ML-r2SCAN+rVV10 predicts that H₁₁C₂N₄F [No. 15] has a hole mass of 6 m_e.
ML-r²SCAN gives PtGeC2 [I-42d] a mean linear thermal expansion at 300 K of 4 ppm/K.